MgZn2Ga5 intermetallic [Immm, no. 71] by ML-r²SCAN -> reflectance (dip in reflectance) 77.8 %
LiAuSe2 (lithium gold selenide) [R-3m, no. 166] by ML-r2SCAN+rVV10 -> universal anisotropy index 2.27
InRh2Sn intermetallic [Fm-3m, no. 225] by ML-r²SCAN -> wavelength (dip in reflectance) 519 nm
Sc3Mg3TaC8 (scandium magnesium tantalum carbide) [R-3m, no. 166] by ML-r²SCAN -> elastic constant (C33) 257 GPa
Ra3Cr2S6 (radium chromium sulfide) [R-3c, no. 167] by ML-r²SCAN -> mean sound speed 2.53 km/s
AcCrMoO6 (actinium chromium molybdenum oxide) [P312, no. 149] by ML-r2SCAN+U -> elastic constant (C11) 246 GPa
Si3Ge(112) [diamond structure (110)] on top of Cu3TaS4(110) by ML-r2SCAN+rVV10 -> shortest distance across 2.22 Å
Co6ZnSn intermetallic [Cmmm, no. 65] by ML-r²SCAN -> hydrostatic bulk modulus 162 GPa